Predictions of a model fitted to DFT for known or invented materials (not simulated directly):

We ran ML-r²SCAN on trigonal KNi32Au6 (space group P-3m1, #164) and found that its volume per atom is 12.7 Å3/atom.